Surrogate-model predictions

Q: What does ML-estimated HSE06 give for a complex of N replacing an O atom and Sn at a Hf site in monoclinic HfO2?
A: The complex binding energy with E_F at mid-gap is 0.3 eV.